Estimates, from a fitted model

Columns: ML-estimated static dielectric constant; ML-estimated thermal conductivity [W m⁻¹ K⁻¹]; ML-estimated mean atomic volume [Å³]; ML-estimated melting point [K]
CoGeWO6 is 17.2, 3.84, 10.71, 1517
Pd2YbO4 is 15.0, 3.76, 11.79, 1624
SrICl is 8.8, 0.84, 32.1, 975
TmK3Sb2O8 is 10.9, 2.17, 15.92, 1604
Mg2KBCl2O3 is 4.40, 2.96, 19.87, 1196
CoCu2Si2O7 is 7.2, 3.87, 11.00, 1473
VYBa2O6 is 22.3, 3.01, 15.34, 2276
Gd13La3O24 is 19.0, 2.43, 15.59, 2518
Sn2MoP2O9 is 17.3, 1.82, 14.25, 1005
Zn3TeMg3S2O15 is 8.3, 1.98, 12.00, 1338
KZn4(BiO3)3 is 17.3, 1.54, 15.78, 1195
SrAs2H4O6 (P-1, No. 2) is 7.1, 1.39, 12.34, 716
W5Ho2O13 (P-1, No. 2) is 17.3, 4.19, 12.08, 2087
CBr3 is 4.12, 1.53, 28.8, 274
CuH6Tl4S4Pd2 is 20.2, 0.76, 17.39, 674
LuNbTiO6 is 24.4, 2.26, 11.67, 1998